A fitted model's guesses for possibly hypothetical materials (not calculations)

With ML-DFT (r2SCAN), we obtain for tetragonal SnCa2Ge2 (No. 127) a spectral width of the hyperbolic regime of 0.000 eV.

Calculations on tetragonal Ga2IrRu (No. 123) with ML-DFT (r2SCAN) yield a spectral width of the hyperbolic regime of 0.000 eV.

Calculations on rhombohedral UVO2 (No. 166) with ML-r²SCAN+U yield a spectral width of the hyperbolic regime of 0.020 eV.

With ML-DFT (r2SCAN), we obtain for La2PtAl6 (P-3m1) a spectral width of the hyperbolic regime of 0.000 eV.

With ML-DFT (r2SCAN), we obtain for trigonal Ag4InY4La (No. 157) a spectral width of the hyperbolic regime of 0.000 eV.

Calculations on rhombohedral RhCu6Gd2Sr (No. 160) with ML-DFT (r2SCAN) yield a spectral width of the hyperbolic regime of 0.000 eV.

With ML-DFT (r2SCAN), we obtain for Ti4Nb2N7 (P-4m2) a spectral width of the hyperbolic regime of 0.001 eV.

Calculations on monoclinic Ba2SbV (No. 8) with ML-r²SCAN+rVV10 yield a spectral width of the hyperbolic regime of 0.000 eV.

With ML-r²SCAN+rVV10, we obtain for rhombohedral CoMg2Ge (No. 160) a spectral width of the hyperbolic regime of 0.147 eV.

Calculations on monoclinic AuPt2Ga20La9 (No. 4) with ML-DFT (r2SCAN) yield a spectral width of the hyperbolic regime of 0.000 eV.

With ML-DFT (r2SCAN), we obtain for BaNiBi2 (R-3m) a spectral width of the hyperbolic regime of 0.000 eV.

With ML-DFT (r2SCAN), we obtain for tetragonal RuNiV2 (No. 139) a spectral width of the hyperbolic regime of 0.000 eV.

Calculations on hexagonal Bi2AuMg6 (No. 189) with ML-DFT (r2SCAN) yield a spectral width of the hyperbolic regime of 0.000 eV.

With ML-r²SCAN+rVV10, we obtain for BaAu2GeGa (P21/m) a spectral width of the hyperbolic regime of 0.000 eV.

With ML-DFT (r2SCAN), we obtain for monoclinic Fe4COS2 (No. 10) a spectral width of the hyperbolic regime of 0.001 eV.

Calculations on trigonal Ga2YbSi2O8 (No. 165) with ML-DFT (r2SCAN) yield a spectral width of the hyperbolic regime of 0.001 eV.